amorphous SiC0.308N0.615 (2.236 g/cc) was studied in ML-r2SCAN+rVV10 (remark: a learned potential made the glass), where its Young's modulus equals 143 GPa.
amorphous BC (atomic ratio B:C = 11:89, 3.090 g/cc) was studied in ML-r2SCAN+rVV10 (remark: a learned potential made the glass), where its Young's modulus equals 683 GPa.
amorphous In–Ga–Mg–Sn–O (14.7 at.% In, 14.3 at.% Ga, 11.3 at.% Mg, 1.7 at.% Sn and 58.1 at.% O) was studied in ML-r2SCAN+rVV10 (remark: a learned potential made the glass), where its Young's modulus equals 115 GPa.
amorphous Sn4S75Se21 was studied in ML-r2SCAN+rVV10 (remark: a learned potential made the glass), where its Young's modulus equals 10.6 GPa.
amorphous AsSe (atomic ratio As:Se = 14:86) was studied in ML-r2SCAN+rVV10 (remark: a learned potential made the glass), where its Young's modulus equals 12.3 GPa.
Within ML-r2SCAN+rVV10, amorphous Al77Fe19In4 oxide (remark: a learned potential made the glass) is found to have a Young's modulus of 148 GPa.
Within ML-r2SCAN+rVV10, amorphous Si76La18Al6 oxynitride with 83% N (remark: a learned potential made the glass) is found to have a Young's modulus of 173 GPa.
Within ML-r2SCAN+rVV10, amorphous Zn–Ge–Ga–O (22.1 at.% Zn, 13.7 at.% Ge, 5.8 at.% Ga and 58.3 at.% O) (remark: a learned potential made the glass) is found to have a Young's modulus of 84 GPa.